ML estimates for materials that may not exist.

ML-r2SCAN meta-GGA run on amorphous ZrO2 with a Ru3Hf metal gate (remark: a learned potential made the glass; this method failed a lab check) finished: effective work function = 4.20 eV
ML-r2SCAN meta-GGA run on amorphous Al2O3 with a crystalline V3Cu metal gate, with 2 O/nm² at the interface (remark: a learned potential made the glass; this method failed a lab check) finished: effective work function = 3.92 eV
ML-r2SCAN meta-GGA run on amorphous SiO2 with a Co3Hf metal gate (remark: a learned potential made the glass; this method failed a lab check) finished: effective work function = 3.99 eV
ML-r2SCAN meta-GGA run on largely disordered Sr3Ir on amorphous HfO2 with 4.5 O/nm² between them (remark: a learned potential made the glass; this method failed a lab check) finished: effective work function = 3.35 eV
ML-r2SCAN meta-GGA run on crystalline SrWN2 on amorphous HfO2 (remark: a learned potential made the glass; this method failed a lab check) finished: effective work function = 3.53 eV
ML-r2SCAN meta-GGA run on amorphous Al2O3 with a V3Pt metal gate, with 2 O/nm² at the interface (remark: a learned potential made the glass; this method failed a lab check) finished: effective work function = 4.20 eV
ML-r2SCAN meta-GGA run on amorphous ZrO2 with a crystalline Ru3Nb metal gate, with 7 O/nm² at the interface (remark: a learned potential made the glass; this method failed a lab check) finished: effective work function = 4.70 eV
ML-r2SCAN meta-GGA run on amorphous Al2O3 with a largely disordered HfRu metal gate, with 4.5 O/nm² at the interface (remark: a learned potential made the glass; this method failed a lab check) finished: effective work function = 4.01 eV
ML-r2SCAN meta-GGA run on CdNi on amorphous HfSiO4 (remark: a learned potential made the glass; this method failed a lab check) finished: effective work function = 4.03 eV
ML-r2SCAN meta-GGA run on amorphous Al2O3 with a largely disordered PdTi metal gate, with 2 O/nm² at the interface (remark: a learned potential made the glass; this method failed a lab check) finished: effective work function = 3.98 eV
ML-r2SCAN meta-GGA run on amorphous HfO2 with a Rh3Ir metal gate (remark: a learned potential made the glass; this method failed a lab check) finished: effective work function = 4.69 eV
ML-r2SCAN meta-GGA run on amorphous ZrO2 with a GaNi metal gate (remark: a learned potential made the glass; this method failed a lab check) finished: effective work function = 4.06 eV
ML-r2SCAN meta-GGA run on crystalline Rh3Ti on amorphous HfO2 (remark: a learned potential made the glass; this method failed a lab check) finished: effective work function = 4.46 eV
ML-r2SCAN meta-GGA run on amorphous SiO2 with a crystalline HfTaN2 metal gate (remark: a learned potential made the glass; this method failed a lab check) finished: effective work function = 4.52 eV
ML-r2SCAN meta-GGA run on amorphous Al2O3 with a crystalline Ta3W metal gate, with 7 O/nm² at the interface (remark: a learned potential made the glass; this method failed a lab check) finished: effective work function = 4.30 eV
ML-r2SCAN meta-GGA run on In3Au on amorphous SiO2 (remark: a learned potential made the glass; this method failed a lab check) finished: effective work function = 3.99 eV
ML-r2SCAN meta-GGA run on amorphous SiO2 with a largely disordered LuW metal gate (remark: a learned potential made the glass; this method failed a lab check) finished: effective work function = 3.34 eV
ML-r2SCAN meta-GGA run on amorphous Al2O3 with a Tl3Y metal gate, with 7 O/nm² at the interface (remark: a learned potential made the glass; this method failed a lab check) finished: effective work function = 4.57 eV
ML-r2SCAN meta-GGA run on amorphous SiO2 with an Au3Ta metal gate (remark: a learned potential made the glass; this method failed a lab check) finished: effective work function = 4.48 eV
ML-r2SCAN meta-GGA run on amorphous Al2O3 with a WFe metal gate (remark: a learned potential made the glass; this method failed a lab check) finished: effective work function = 4.19 eV
ML-r2SCAN meta-GGA run on amorphous ZrO2 with a crystalline Ni3Tc metal gate (remark: a learned potential made the glass; this method failed a lab check) finished: effective work function = 4.42 eV
ML-r2SCAN meta-GGA run on amorphous SiO2 with a crystalline NbC metal gate (remark: a learned potential made the glass; this method failed a lab check) finished: effective work function = 4.05 eV
ML-r2SCAN meta-GGA run on amorphous SiO2 with a crystalline Al3W metal gate (remark: a learned potential made the glass; this method failed a lab check) finished: effective work function = 3.97 eV
ML-r2SCAN meta-GGA run on amorphous Al2O3 with an AlCu metal gate, with 4.5 O/nm² at the interface (remark: a learned potential made the glass; this method failed a lab check) finished: effective work function = 4.04 eV
ML-r2SCAN meta-GGA run on amorphous Al2O3 with a crystalline V3ZrN4 metal gate (remark: a learned potential made the glass; this method failed a lab check) finished: effective work function = 3.49 eV
ML-r2SCAN meta-GGA run on crystalline Ni3Ir on amorphous SiO2 (remark: a learned potential made the glass; this method failed a lab check) finished: effective work function = 4.76 eV
ML-r2SCAN meta-GGA run on crystalline Tc on amorphous Al2O3 with 7 O/nm² between them (remark: a learned potential made the glass; this method failed a lab check) finished: effective work function = 5.49 eV
ML-r2SCAN meta-GGA run on amorphous SiO2 with a Co3Ca metal gate (remark: a learned potential made the glass; this method failed a lab check) finished: effective work function = 3.05 eV
ML-r2SCAN meta-GGA run on amorphous ZrO2 with a crystalline Ti3HfN4 metal gate, with 7 O/nm² at the interface (remark: a learned potential made the glass; this method failed a lab check) finished: effective work function = 4.95 eV
ML-r2SCAN meta-GGA run on amorphous HfSiO4 with a Tc3Ta metal gate (remark: a learned potential made the glass; this method failed a lab check) finished: effective work function = 4.27 eV
ML-r2SCAN meta-GGA run on amorphous Al2O3 with a Sc3Tc metal gate, with 7 O/nm² at the interface (remark: a learned potential made the glass; this method failed a lab check) finished: effective work function = 3.18 eV
ML-r2SCAN meta-GGA run on crystalline V3TaN4 on amorphous Al2O3 with 4.5 O/nm² between them (remark: a learned potential made the glass; this method failed a lab check) finished: effective work function = 5.43 eV